Compound & Space group & System & Method & Remark & Result \\
\hline
Ba$_{2}$Sr$_{4}$Y$_{3}$Bi$_{2}$Se$_{9}$ & #139 & - & ML-DFT-r2SCAN & - & square root of the mean-square Fermi velocity 9 ×10⁵ m/s \\
hafnium silicon titanium oxide glass (Si/(Hf+Si+Ti) = 0.22, Ti/(Hf+Si+Ti) = 0.04) & - & - & ML-r²SCAN+rVV10 & a learned potential made the glass & average bond length d$_{avg}$ 2.02 Å \\
Ca$_{2}$AgZn$_{2}$ & #15 & - & ML-DFT-r2SCAN & - & elastic stiffness constant C$_{12}$ 36 GPa \\
Sr2YInTe5 & Cmc21 & (100) surface & ML-r²SCAN+rVV10 & - & estimated E$_{g}$,surf 0.9 eV \\
As$_{2}$HfGe & #225 & - & ML-DFT-r2SCAN & - & ε$_{2}$^inter(1.5 eV) 28 \\
Sc2Bi3Sb5O15 & P6322 & - & ML-DFT-HSE06 & - & estimated SOC-corrected band gap 3.3 eV \\
Nb$_{2}$Co$_{6}$As$_{8}$Pd$_{3}$ & #147 & - & ML-DFT-r2SCAN & - & ρ$_{0}$ × λ 29 ×10⁻¹⁶ Ω m² \\
Cs2Pu2O7 & C2/c & - & ML-DFT-r2SCAN & - & heat of formation with spin-orbit effects included -2.6 eV atom⁻¹ \\
Cs$_{4}$Hf$_{2}$OF$_{12}$ & #87 & - & ML-r²SCAN+rVV10 & - & magnetic moment 0.00 Bohr magnetons per atom \\
Ca$_{2}$Ir$_{2}$Ge & #15 & neutral Ca vacancy (V$_{\mathrm{Ca}}$), Ca-rich & ML-DFT-r2SCAN & - & formation energy before relaxation 3.3 eV \\
Ca$_{3}$Au & #63 & - & ML-DFT-r2SCAN & - & ε$_{2}$^inter(2 eV) 6.4 \\
Y$_{2}$ScSn & #89 & - & ML-DFT-PBEsol & - & ρ$_{calc}$ 5.4 g/cm³ \\